# Estimates from a network trained on simulations for materials that may not exist

Task: estimate the ML-r2SCAN result for EuPd2 (Imma).
Answer: maximum plasma frequency 3.2 eV

Task: estimate the ML-r2SCAN result for neutral Vac_O in La5Rh2O12 (C2/m).
Answer: change in net spin moment caused by a single vacancy -0.06 μ_B